Estimates, from a fitted model

Columns: ML-estimated electrical resistivity [μΩ cm]; ML-estimated characteristic Debye temperature [K]; ML-estimated heat conductivity [W/m·K]
TiSiRh is 212 423 7.0
CaInRh is 28.5 240 28
EuBi2 is 98 140 8
ErOs4In12 (Im-3, no. 204) is 116 243 7.5
Nb8Ni3Se19 is 339 236 2.2
NaGaGe (P4/nmm, no. 129) is 411 248 2.7
YCu0.95Co1.05 is 68 273 11
Mg3C is 33.6 515 28
CePt3Au is 47.7 226 17
VSnGe is 145 337 2.8
TePt2 is 28.3 202 28
Ni3.75Pd0.25Mo is 52 416 18
La24Si136 (Fd-3m, no. 227) is 102 455 5.8
CeTl2 is 116 151 6.7
Pr0.8Gd0.2 is 111 153 7.8
TmSc2Co9 (R-3m) is 54 333 16